Estimated by a model fitted to DFT

ML-HSE06 gives interstitial C next to interstitial Cu in monoclinic HfO2 [P21/c] (remark: shallow levels aren't counted) a ε(-2/-3) − E_V of 5.2 eV.